Predictions of a model fitted to DFT for possibly hypothetical materials:

When tetragonal As1 Cr2 Se1 Si2 in P4mm is calculated with ML-DFT-r2SCAN, the volume-specific absorption cross-section σ_abs/V of a small sphere in H₂O (400–700 nm) is 8.22 μm²/μm³.
We ran ML-DFT-r2SCAN on YMg14Cu2AsPd in P-3m1 and found that its volume-specific absorption cross-section σ_abs/V of a small sphere in H₂O (400–700 nm) is 13.8 μm²/μm³.
We ran ML-r²SCAN+rVV10 on rhombohedral Ge1 La2 S1 in R-3m and found that its volume-specific absorption cross-section σ_abs/V of a small sphere in H₂O (400–700 nm) is 15.3 μm²/μm³.
When Mo2Ga3Al7 in P321 is calculated with ML-DFT-r2SCAN, the volume-specific absorption cross-section σ_abs/V of a small sphere in H₂O (400–700 nm) is 6.49 μm²/μm³.
We ran ML-DFT-r2SCAN on trigonal Ag2 Al2 Cr1 Fe1 Ge4 in P31m and found that its volume-specific absorption cross-section σ_abs/V of a small sphere in H₂O (400–700 nm) is 11.1 μm²/μm³.
We ran ML-DFT-r2SCAN on monoclinic Pt8 Re2 Rh1 in C2/m and found that its volume-specific absorption cross-section σ_abs/V of a small sphere in H₂O (400–700 nm) is 9.02 μm²/μm³.
When rhombohedral Sc2 Y3 in R-3m is calculated with ML-DFT-r2SCAN, the volume-specific absorption cross-section σ_abs/V of a small sphere in H₂O (400–700 nm) is 20.7 μm²/μm³.
When Sr3Bi2Au4 in C2/m is calculated with ML-DFT-r2SCAN, the volume-specific absorption cross-section σ_abs/V of a small sphere in H₂O (400–700 nm) is 17.3 μm²/μm³.
When Sr3LaAu4 in Im-3m is calculated with ML-DFT-r2SCAN, the volume-specific absorption cross-section σ_abs/V of a small sphere in H₂O (400–700 nm) is 39.5 μm²/μm³.
We ran ML-DFT-r2SCAN on orthorhombic Al1 Ge1 Ru5 Y14 in Amm2 and found that its volume-specific absorption cross-section σ_abs/V of a small sphere in H₂O (400–700 nm) is 14.8 μm²/μm³.
When tetragonal C2 Ni1 S3 Sb1 Ta3 in I4mm is calculated with ML-DFT-r2SCAN, the volume-specific absorption cross-section σ_abs/V of a small sphere in H₂O (400–700 nm) is 13.4 μm²/μm³.
When rhombohedral Al3 Ca3 Cd1 Ir8 Y3 in R-3 is calculated with ML-DFT-r2SCAN, the volume-specific absorption cross-section σ_abs/V of a small sphere in H₂O (400–700 nm) is 18.0 μm²/μm³.